Estimated by a model fitted to DFT

[estimated hybrid DFT (HSE06)] monoclinic zirconia, nitrogen-nitrogen pair (N_O–N_i) (remark: shallow levels aren't counted): (6+/4+) level relative to the valence band maximum = 0.81 eV
[surrogate hybrid DFT (HSE06)] wurtzite gallium nitride, vacancy-sodium pair (V_N–Na_i) (remark: shallow levels aren't counted): (2+/+) level relative to the valence band maximum = 2.4 eV
[ML-predicted hybrid DFT (HSE06)] monoclinic ordered Hf0.5Zr0.5O2 in Pc, carbon-phosphorus pair (CO–PZr), ordered arrangement of the alloy atoms (remark: shallow levels aren't counted): (5+/3+) level relative to the valence band maximum = 2.64 eV
[estimated hybrid DFT (HSE06)] α-Al2O3 in R-3c, Ta on Al's site next to interstitial K (remark: shallow levels aren't counted): (+/0) level relative to the valence band maximum = 6.68 eV